Calculated results with some random noise added

Crystal  Space group  Case  Functional  Result
α-Al2O3  -  O at an interstitial site paired with Si at a site normally held by Al at nearest-neighbour distance  approximate HSE06  binding energy (attraction positive) for Si_Al(+1) + O_i(-2) → Si_Al–O_i(-1) 1.32 eV
β-Ga2O3  C2/m  O vacancy beside substitutional N on the O sublattice  approximate HSE06  association energy for N_O(-1) + v_O(+2) → N_O–v_O(+1) 1.28 eV
monoclinic HfO2  -  single C atom replacing O and Y substituting for Hf side by side  approximate HSE06  binding energy evaluated at mid-gap 1.17 eV
wurtzite GaN  P63mc  nearest-neighbour pair of the Fe_Ga substitutional defect and Al substituting for Ga  approximate HSE06  complex binding energy with E_F at the conduction band's bottom 0.23 eV